# Output of a DFT surrogate (not first-principles results)

With ML-r2SCAN meta-GGA, we obtain for an amorphous SiO$_{2}$/HfO$_{2}$ stack with an oxide layer whose cations are 50% beryllium and 50% phosphorus (remark: a learned potential made the glass; this method failed a lab check; the HfO2 is largely crystalline) a threshold shift of -0.13 V.
With ML-r2SCAN meta-GGA, we obtain for the a-SiO$_{2}$/bismuth oxide/a-HfO$_{2}$ heterostructure with an interlayer cation sheet density of 10.9×10¹⁴ cm⁻² (remark: a learned potential made the glass; this method failed a lab check; the HfO2 is largely crystalline) a threshold shift of -0.72 V.
With ML-r2SCAN meta-GGA, we obtain for an amorphous SiO$_{2}$/HfO$_{2}$ stack with an oxide layer whose cations are 50% actinium and 50% lead (remark: a learned potential made the glass; this method failed a lab check; the HfO2 is largely crystalline) a threshold shift of -0.83 V.
With ML-r2SCAN meta-GGA, we obtain for an amorphous SiO$_{2}$/HfO$_{2}$ stack with an oxide layer whose cations are 75% germanium and 25% barium (remark: a learned potential made the glass; this method failed a lab check; the HfO2 is largely crystalline) a threshold shift of -0.52 V.